Calculated results with some random noise added

With approximate HSE06, we obtain for a missing O atom in HfO2 in Pca21 a 0/-1 level, VBM-referenced of 5.51 eV.